Q: What does ML-r2SCAN+rVV10 give for KNaCa2Zn2Bi4 (Cmc21, No. 36)?
A: The zero-point energy correction is 19.9 meV/atom.